Learned estimates of DFT results for materials that may not exist (not simulated directly).

We ran ML-r2SCAN with HSE06 band edges on V on N's site in BeReON2H (space group R3m) (in the growth that favours it most) (remark: further charges may be stable) and found that its defect formation energy of the 0 charge state for E_F at the valence band edge is 4.70 eV.

We ran ML-r2SCAN with HSE06 band edges on substitutional Li on the Sr site (Li(Sr)) in Ba3SrO4 (space group Cmmm) (growth conditions giving the lowest defect formation energy) (remark: further charges may be stable) and found that its defect formation energy of the 0 charge state for E_F at the valence band edge is 1.71 eV.